# Approximate values from a learned model

tetragonal TlBa2DyCu2O7 in P4/mmm, #123 | ML-DFT (r2SCAN) (remark: 4f levels left out) | gap slope with pressure 6 meV/GPa
YMgBePN$_4$ in I$\bar{4}$, No. 82 | ML-DFT (r2SCAN) | gap slope with pressure 6 meV/GPa
Sc$_2$NCl$_3$ in C2/m, No. 12 | ML-DFT (r2SCAN) | gap slope with pressure -30 meV/GPa
Sr$_4$Sc$_4$As$_3$PSe$_4$ in R3m, No. 160 | ML-r²SCAN+rVV10 | gap slope with pressure -39 meV/GPa